Estimated by a model fitted to DFT

surrogate r2SCAN+rVV10 predicts that R-3m KTbS2(10-14) on Fm-3m HgF2(110) has an interface separation energy of 1.35 J/m^2.